{"formula": "non-crystalline Si–Y–Al–Ti–O (17.2 at.% Si, 11.5 at.% Y, 3.9 at.% Al, 3.2 at.% Ti and 64.1 at.% O)", "xc": "ML-r²SCAN+rVV10", "remark": "a learned potential made the glass", "energy of formation [eV/atom]": -3.32}
{"formula": "Ca₂FeH₆", "sg": "#225", "case": "for T = 300 K", "xc": "ML-r2SCAN meta-GGA", "isotopically pure lattice thermal conductivity [W m⁻¹ K⁻¹]": 23.7}
{"formula": "NdAs₆Pd₃Ru₆Rh₂O₆", "sg": "#6", "xc": "ML-r2SCAN meta-GGA", "remark": "4f levels left out", "estimated band gap [eV]": 0.00}
{"formula": "Fm-3m LuN(100)/I4mm BaSrTi₂O₆(110) [perovskite (100)] heterojunction", "xc": "ML-r²SCAN+rVV10 with HSE06 band edges", "VBO (LuN relative to BaSrTi₂O₆) [eV]": 2.09}
{"formula": "Ca₃Hf₂Bi₃", "sg": "#193", "xc": "ML-r²SCAN+rVV10", "ΔE_f [eV/atom]": -0.59}
{"formula": "SiPdCd2", "sg": "Cmcm", "case": "(150) surface", "xc": "ML-r2SCAN meta-GGA", "vacuum work function [eV]": 4.25}
{"formula": "PbTiO₃/Sr₀.₅Pb₀.₅HfO₃ heterojunction on a (001) SrTiO₃ substrate", "xc": "an ML model of a dielectric-dependent hybrid+SOC", "remark": "this method failed a lab check", "CBO (Sr₀.₅Pb₀.₅HfO₃ relative to PbTiO₃) [eV]": 1.31}
{"formula": "YTaO₄", "sg": "#15", "case": "Mg at an interstitial site (Mgᵢ)", "xc": "an ML model of the study of a defect (r²SCAN, against HSE06's band edges)", "remark": "further charges may be stable", "defect formation energy for a midgap Fermi level, minimized over the allowed atomic chemical potentials [eV]": 0.17}